# A fitted model's guesses for materials that may not exist

Calculations on triclinic NbSbF₁₀ in #2 with ML-r2SCAN yield a compression modulus of 11.0 GPa. Calculations on the (111) surface plane of cubic ZnIr₇ in #225 with ML-r2SCAN yield an E_ads of H₂O (r2SCAN) of -0.63 eV. Calculations on the BiSc₀.₅Al₀.₅O₃/KNb₀.₂₅Ta₀.₇₅O₃ heterojunction, coherently strained to (001)-oriented LaAl₀.₅Ga₀.₅O₃ with an ML model of a dielectric-dependent hybrid + spin-orbit coupling (remark: this method failed a lab check) yield a VBO (BiAl₀.₅Sc₀.₅O₃ relative to KTa₀.₇₅Nb₀.₂₅O₃) of 1.06 eV. With ML-r2SCAN+rVV10, we obtain for single-layer ZrS₂ in contact with Mo (110) a work per unit area to rigidly separate the interface of 2.50 J m⁻². Calculations on TiN (001)/rock salt-type NaCl (110) with ML-r2SCAN+rVV10 (remark: this method failed a lab check) yield a W_sep of 0.42 J m⁻². Calculations on trigonal Y₃Ge₂Sn₄ in #164 with ML-r2SCAN yield a Drude plasma energy ħΩ_p of 3.75 eV. With an ML model of a dielectric-dependent hybrid + spin-orbit coupling, we obtain for Ca0.5Pb0.5HfO3/BaSnO3 on LaAl0.75Sc0.25O3(001) (remark: this method failed a lab check) a VBO (Ca₀.₅Pb₀.₅HfO₃ relative to BaSnO₃) of 1.89 eV. With ML-r2SCAN with HSE06's shift, we obtain for amorphous Si76Sr24 oxynitride with 73% N (remark: a learned potential made the glass; this method failed a lab check) a predicted Tauc band gap of 4.47 eV. Calculations on the (10-1) surface of MgZrTa2O8 in C2/c (from the bulk band edges) with ML-HSE06 yield an ionization energy of 8.77 eV. With ML-r2SCAN, we obtain for the 6H-SiC (0001)–InP₃ interface an interfacial energy per unit area (γ_int) of 1.67 J m⁻². Calculations on monolayer Sb2Te3 on Sc(0001) with ML-r2SCAN+rVV10 with HSE06 band edges (remark: this method failed a lab check) yield a φBn of -0.18 eV. With ML-r2SCAN+rVV10, we obtain for the IBr₃ bilayer (remark: this method failed a lab check) a work of separation W_sep of 0.221 J m⁻².